Surrogate-model predictions

At the estimated r²SCAN level, Si-vacancy-assisted migration of Si-site Ta in titanium disilicide in No. 70 (C54) shows a migration barrier of 1.88 eV.
According to estimated r²SCAN, Al-vacancy-assisted migration of Al-site Li in aluminum oxide in No. 12 (θ-phase, 5- charge state) has a migration barrier of 2.21 eV.
According to ML-r²SCAN, Sn diffusing interstitially in zinc telluride in No. 216 (zinc-blende, neutral charge state) has a migration barrier of 0.69 eV.
At the ML-estimated r²SCAN level, O-vacancy-assisted migration of O-site Ga in zirconium dioxide in No. 14 (monoclinic, 1+ charge state) shows a migration barrier of 2.77 eV.
According to ML-estimated r²SCAN, Si migration by the interstitial mechanism in AlAs in F-43m (zinc-blende, charge +2) has a migration barrier of 1.15 eV.
At the surrogate r²SCAN level, Nb migration by the interstitial mechanism in Si2N2O in Cmc21 (orthorhombic, charge +3) shows a migration barrier of 1.19 eV.
At the ML-r²SCAN level, Hf diffusing interstitially in gallium antimonide in No. 216 (zinc-blende, neutral charge state) shows a migration barrier of 1.35 eV.
According to surrogate r²SCAN, Ar migration by the interstitial mechanism in InGaZnO4 in P2/m (ordered crystalline, charge 0) has a migration barrier of 0.98 eV.
According to ML-estimated r²SCAN, Ge diffusing interstitially in gallium(III) phosphide in No. 216 (zinc-blende, neutral charge state) has a migration barrier of 0.77 eV.
At the estimated HSE level, vanadium diffusing interstitially in calcium fluoride in No. 225 (fluorite-type, 1+ charge state) shows a migration barrier of 1.67 eV.
According to ML-estimated HSE, Ta diffusing interstitially in gallium(III) arsenide in No. 216 (zinc-blende, 3+ charge state) has a migration barrier of 1.75 eV.
According to surrogate r²SCAN, Fe diffusing interstitially in tungsten diselenide in No. 194 (bulk 2H, 1+ charge state) has a migration barrier of 0.69 eV.
At the surrogate r²SCAN level, Cu-vacancy-assisted migration of Cu-site Te in copper in No. 225 (fcc) shows a migration barrier of 0.83 eV.
According to ML-r²SCAN, N diffusing interstitially in hafnia in No. 14 (monoclinic, 3+ charge state) has a migration barrier of 1.9 eV.
At the surrogate r²SCAN level, W diffusing interstitially in copper(I) oxide in No. 224 (cuprite, 4+ charge state) shows a migration barrier of 1.28 eV.
According to surrogate r²SCAN, As migration by the vacancy mechanism in SiO2 in P3221 (α-quartz, on O's site, paired with a vacancy of O, charge +1) has a migration barrier of 3.79 eV.